Surrogate-model predictions for known or invented materials

amorphous Te-Ta-In (26 at.% Ta and 17 at.% In, balance Te) | ML-r²SCAN+rVV10 (remark: a learned potential made the glass) | E_form: -0.27 eV/atom
amorphous Sn43In25Zn20Ge12 oxide | ML-r²SCAN+rVV10 (remark: a learned potential made the glass) | E_form: -1.73 eV/atom
amorphous AlBWON (17.5 at.% Al, 12.5 at.% B, 8.9 at.% W, 39.7 at.% O and 21.4 at.% N) | ML-r²SCAN+rVV10 (remark: a learned potential made the glass) | E_form: -2.10 eV/atom
amorphous titanium lanthanum boron oxide (Ti₀.₆La₀.₂₂B₀.₁₈O₁.₈) | ML-r²SCAN+rVV10 (remark: a learned potential made the glass) | E_form: -3.32 eV/atom
amorphous In54Si27Mg19 oxide | ML-r²SCAN+rVV10 (remark: a learned potential made the glass) | E_form: -2.33 eV/atom
amorphous Te-S-Se-Ge (26 at.% S, 22 at.% Se and 13 at.% Ge, balance Te) | ML-r²SCAN+rVV10 (remark: a learned potential made the glass) | E_form: -0.02 eV/atom
amorphous silicon boron aluminum oxide (Si₀.₅₄B₀.₂₇Al₀.₁₉O₁.₇₇) | ML-r²SCAN+rVV10 (remark: a learned potential made the glass) | E_form: -2.88 eV/atom
amorphous SiGeON (24.6 at.% Si, 11 at.% Ge, 50.9 at.% O and 13.5 at.% N) | ML-r²SCAN+rVV10 (remark: a learned potential made the glass) | E_form: -2.15 eV/atom